These calculated values have been blurred a little, so none is exact

approximate r2SCAN predicts that the Mn interstitial in charge state 0 in zircon, ZrSiO4 (unpaired electrons: 3) has a migration barrier (along [0 0 1]) of 0.21 eV.
approximate HSE06 gives the Si_Hf substitutional defect next to Si on the Hf sublattice in hafnon (HfSiO4) a stabilization energy of the pair in Si_Hf(0) + Si_Hf(+1) → Si_Hf–Si_Hf(+1) of 1.52 eV.
approximate HSE06 gives Ta on Hf's site next to interstitial N in monoclinic HfO2 (remark: Ta_Hf–N_i can rearrange into a lower defect; N_i(-3) can rearrange into a lower defect; the host may rearrange around N_i(-3); N_i can rearrange into a lower defect) a complex binding energy with E_F at the conduction band's bottom of -0.24 eV.
approximate HSE06 predicts that Al on the Si sublattice paired with substitutional N on the Si site at nearest-neighbour distance in diamond cubic Si (remark: at or just beyond a band edge in HSE06) has a position of the -1/-2 level above the VBM of 0.64 eV.
approximate HSE06 predicts that a complex of the Ga monovacancy and the H interstitial at nearest-neighbour separation in β-Ga2O3 (remark: v_Ga–H_i(+2) can rearrange into a lower defect; the host may rearrange around v_Ga–H_i(+2); the host may rearrange around v_Ga–H_i(+1); v_Ga–H_i can rearrange into a lower defect) has a transition level for +2/+1 relative to the VBM of 0.66 eV.
approximate HSE06 gives Ta replacing a Mo atom paired with the Mo vacancy in 2H-MoS2 [P63/mmc] a complex binding energy for total charge 0 of 0.45 eV.
approximate HSE06 predicts that the first-neighbour pair formed by C on the Al sublattice and a vacant Al site in α-Al2O3 (remark: v_Al can rearrange into a lower defect) has a binding energy (positive if they attract) (C_Al(+1) + v_Al(-1) → C_Al–v_Al(0)) of 2.25 eV.
approximate HSE06 predicts that the nearest-neighbour configuration of a single B atom replacing Si and the B_Si substitutional defect in 3C-SiC [F-43m] has a 0/-1 charge-state transition energy above the VBM of 1.22 eV.